vanadium nickel molybdenum carbide V₅NiMoC₄ [#2], (1̄22)-oriented surface by ML-r²SCAN+rVV10 => surface energy 2.52 J/m^2